Estimated by a model fitted to DFT

Formula  Case  Method  Result
h-BN  Fe_B-Sc_B complex  surrogate HSE06  association energy for Fe_B(-1) + Sc_B(0) → Fe_B–Sc_B(-1) 0.55 eV
monoclinic HfO2  Re on Hf's site next to interstitial C  surrogate HSE06  binding energy at E_F = the conduction band's bottom -0.04 eV